film of ScSi on ZnO(10-10) by ML-DFT (r2SCAN) -> interface energy per unit area -3.08 J/m2
Cs4Mn5V6Cl30 (C2/m) by ML-r2SCAN+U+rVV10 -> estimated energy gap 0.00 eV
Ba2CuPoO6 (Fm-3m) by ML-r2SCAN+rVV10 -> K0 129 GPa
Bi8BaPt4 (I4/mmm), neutral Pt vacancy, Pt-rich by ML-DFT (r2SCAN) -> defect formation enthalpy ΔHf 0.70 eV
(Sc,W)Ox-inserted amorphous SiO2/HfO2 (inserted cations: 75% Sc, 25% W) by ML-DFT (r2SCAN) (remark: a learned potential made the glass; this method failed a lab check; the HfO2 is largely crystalline) -> change in threshold voltage -0.123 V
Ba2ZnO3 (Imm2) by ML-DD-r2SCANH with spin-orbit coupling -> estimated energy gap 3.94 eV
BaSr2Ti3As6O24 (C2/m) by ML-DFT (r2SCAN) -> orientation-averaged linear expansion coefficient α(300 K) 7.3 ppm/K
Ta2Sm (Fmmm) by ML-DFT (r2SCAN) -> Drude plasma energy ħΩ_p 4.09 eV
film of LaCu2 on 6H-SiC(000-1) by ML-r2SCAN with HSE06 band edges (remark: this method failed a lab check) -> n-type barrier height 1.99 eV
Cr6Se2Rh3 (C2/m) by ML-r2SCAN+rVV10 -> K0 108 GPa
Ca2SiO4 (Pnma), Li on Ca's site by ML-DD-RSH-CAM (remark: further charges may be stable) -> ε(1+/0) − Ev 1.36 eV
LuYMgSnO6 (10-11) (R3), from the bulk band edges by ML-hybrid DFT (HSE06) -> valence band maximum below the vacuum level 6.70 eV
LaNiZnN (100) (P4/nmm) by ML-DFT (r2SCAN) -> WF 3.06 eV
Zn2Rh (Pnma), (203) surface by ML-DFT (PBEsol) -> surface energy γ 1.45 J/m2
CaRe11 (111) (I4_1/amd) by ML-DFT (r2SCAN) -> surface energy γ 2.86 J/m2
K2RbAgCu4Ge4Se12 (P4cc), temperature: 300 by ML-DFT (r2SCAN) -> isotopically pure average lattice thermal conductivity at 300 K (r2SCAN, BTE) 0.34 W/m-K
Ca9V6Cu6Ag2O28 (Cmce) by ML-r2SCAN+U -> orientation-averaged linear expansion coefficient α(300 K) 10.3 ppm/K
I4/mcm TlInSe2(100) on P-31m InSiTe3(0001) by ML-r2SCAN+rVV10 with HSE06 band edges -> valence band lineup (TlInSe2 measured from InSiTe3) -0.25 eV
TiS2/monolayer PbI2 by ML-r2SCAN+rVV10 with HSE06 band edges (remark: this method failed a lab check) -> n-type barrier height 1.69 eV
TiSi2(021) (Cmcm) deposited on CdCl2(0001) by ML-r2SCAN+rVV10 with HSE06 band edges (remark: this method failed a lab check) -> n-type barrier height 0.86 eV
C7H3OClF2 (P-1), at 300 kelvin by ML-r2SCAN+rVV10 -> kL (no isotope scattering) 1.71 W/m-K
SrLu7Cu7Ge9 (R-3m) by ML-DFT (r2SCAN) -> K0 91 GPa
Fe(110)/monolayer WSSe (Se side down) by ML-r2SCAN+rVV10 -> work of separation without relaxation 1.19 J/m2
Mo3In (210) (Pm-3n) by ML-r2SCAN+rVV10 -> WF 4.46 eV
Na6IrO6 (R-3) by ML-DFT (r2SCAN) -> electron effective mass 9.4 m_e
PtGeSe (Pca2_1), substitutional F impurity at the Se site (F_{Se}) by ML-DD-RSH-CAM (remark: further charges may be stable) -> ε(1+/0) − Ev 0.73 eV
Li3Zn2Be2Al3S10 (P2_1) by ML-r2SCAN, averaged at 300 K, over all directions -> average hole effective mass 1.66 m_e
KLa3V3ZnAgS14 (P2_1) by ML-r2SCAN+rVV10 -> electron effective mass 6.7 m_e
amorphous GeSeS (atomic ratio Ge:Se:S = 59:25:16) by ML-r2SCAN+rVV10 (remark: a learned potential made the glass) -> ΔE_form -0.06 eV atom⁻¹
Nb6MnAl2 (012) (P-1) by ML-DFT (r2SCAN) -> surface energy γ 2.30 J/m2
Al(001) on Na2O(110) (antifluorite structure) by ML-r2SCAN+rVV10 with HSE06 band edges -> n-type barrier height 0.02 eV
Tl6In3B3TeO21 (C2/c) by ML-r2SCANh -> ε(0) 15.4